Estimated by a model fitted to DFT

| crystal | functional | remark | result |
|---|---|---|---|
| AgMg(110) on NiSi(111) (MnP structure) | ML-r2SCAN+rVV10 | this method has passed no lab check, and failed one on pairs that react | ideal work of separation (W_sep) 2.33 J/m^2 |
| Al(100) (Fm-3m) grown on ZrIr3(111) (Pm-3m) | ML-r2SCAN+rVV10 | - | separation work 4.54 J/m^2 |
| Fm-3m TaC(100) on Pm-3m LaAlO3(110) | ML-r2SCAN+rVV10 | this method failed a lab check: work of separation | separation work 1.55 J/m^2 |
| NbSb2(20-1) (C2/m) grown on ZrSi2(010) (Cmcm) | ML-r2SCAN+rVV10 | - | separation work 2.49 J/m^2 |
| Fm-3m Fe3Al(100) on Fd-3m Co3O4(100) | ML-r2SCAN+rVV10 | this method failed a lab check: work of separation | separation work 4.24 J/m^2 |
| GaGeTe(0001) (R-3m) grown on Na3Sb(0001) (P6_3/mmc) | ML-r2SCAN+rVV10 | - | separation work 0.29 J/m^2 |
| RuAs2(101) (Pnnm) grown on PbSe(100) (Fm-3m) | ML-r2SCAN+rVV10 | - | separation work 1.13 J/m^2 |
| P6/mmm HfB2(0001) on Im-3m Ta(111) | ML-r2SCAN+rVV10 | - | separation work 5.5 J/m^2 |
| PtGe(101) (Pnma) grown on RbLuSe2(10-14) (R-3m) | ML-r2SCAN+rVV10 | this method failed a lab check: work of separation | separation work 0.75 J/m^2 |
| Na(100) (Im-3m) grown on Sb(01-15) (R-3m) | ML-r2SCAN+rVV10 | - | separation work 0.97 J/m^2 |
| TaON(100) (P2_1/c) grown on MnO(100) (Fm-3m) | ML-r2SCAN+rVV10 | - | separation work 0.99 J/m^2 |
| TaB(010) (Cmcm) grown on GeO2(101) (P4_2/mnm) | ML-r2SCAN+rVV10 | this method failed a lab check: work of separation | separation work 4.31 J/m^2 |
| ZnO(0001)A (P6_3mc) grown on BP(111)B (F-43m) | ML-r2SCAN+rVV10 | - | separation work 3.75 J/m^2 |
| TmTl(111) (Pm-3m) grown on WS2(0001) (P6_3/mmc) | ML-r2SCAN+rVV10 | this method failed a lab check: work of separation | separation work 1.31 J/m^2 |
| I4/mmm Dy2O2Te(101) on R-3m RbLaS2(0001) | ML-r2SCAN+rVV10 | - | separation work 0.36 J/m^2 |
| PtCoO2(01-12) (R-3m) grown on InN(11-20) (P6_3mc) | ML-r2SCAN+rVV10 | this method failed a lab check: work of separation | separation work 1.89 J/m^2 |
| TaS3(10-2) (P2_1/m) grown on TiP2S6(110) (Fdd2) | ML-r2SCAN+rVV10 | this method failed a lab check: work of separation | separation work 0.34 J/m^2 |
| CuSe2(001) (Pnnm) grown on ScVO4(100) (I4_1/amd) | ML-r2SCAN+rVV10 | this method failed a lab check: work of separation | separation work 0.62 J/m^2 |
| Mo2GaC(0001) (P6_3/mmc) grown on V2AlC(0001) (P6_3/mmc) | ML-r2SCAN+rVV10 | - | separation work 5.96 J/m^2 |
| SrHg(110) (Pm-3m) grown on CdTe(110) (F-43m) | ML-r2SCAN+rVV10 | this method failed a lab check: work of separation | separation work 1.03 J/m^2 |
| Y3TaO7(010) (C222_1) grown on FeS2(100) (Pa-3) | ML-r2SCAN+rVV10 | - | separation work 1.01 J/m^2 |
| V3B4(001) (Immm) grown on PbTiO3(210) (P4mm) | ML-r2SCAN+rVV10 | this method failed a lab check: work of separation | separation work 2.88 J/m^2 |
| Ni3Si(111) (Pm-3m) grown on In(101) (I4/mmm) | ML-r2SCAN+rVV10 | - | separation work 2.33 J/m^2 |
| SrSn(010) (Cmcm) grown on PdHg(101) (P4/mmm) | ML-r2SCAN+rVV10 | - | separation work 1.32 J/m^2 |
| YSi(111) (Cmcm) grown on PtTe2(0001) (P-3m1) | ML-r2SCAN+rVV10 | - | separation work 1.12 J/m^2 |
| TiSi2(010) (Cmcm) grown on AlP(110) (F-43m) | ML-r2SCAN+rVV10 | this method failed a lab check: work of separation | separation work 1.78 J/m^2 |
| P6/mmm NbB2(11-20) on Pm-3m SrTl(110) | ML-r2SCAN+rVV10 | - | separation work 2.07 J/m^2 |
| CuAl2-type Ni2B(112)–W(110) interface | ML-r2SCAN+rVV10 | this method has passed no lab check, and failed one on pairs that react | ideal work of separation (W_sep) 5.1 J/m^2 |
| Cmcm La3TaO7(001) on P-4m2 AlGaAs2(001) [zincblende (100)] | ML-r2SCAN+rVV10 | - | separation work 1.28 J/m^2 |
| Mo2C(010) (Pbcn) grown on CaTiO3(100) (Pnma) | ML-r2SCAN+rVV10 | this method failed a lab check: work of separation | separation work 2.24 J/m^2 |
| Pnma PtSi(101) on P-3m1 Ac2O3(01-11) | ML-r2SCAN+rVV10 | this method failed a lab check: work of separation | separation work 1.46 J/m^2 |
| I4/mmm NbGa3(001) on Cmcm La3TaO7(001) | ML-r2SCAN+rVV10 | this method failed a lab check: work of separation | separation work 1.24 J/m^2 |